# Learned estimates of DFT results

Within ML-r²SCAN, Cs2WO2F4 (#8) is found to have a bulk modulus B0 of 24.5 GPa.